Values estimated by a neural network for materials that may not exist:

monoclinic Al$_3$Mg$_2$Pd$_2$ (C2/m) by ML-r2SCAN meta-GGA => imaginary dielectric function ε$_2$ (interband only) at 1 eV 28.1
orthorhombic Pt$_2$Se$_4$Te (Pmmn) by ML-r2SCAN+rVV10 => imaginary dielectric function ε$_2$ (interband only) at 1 eV 15.1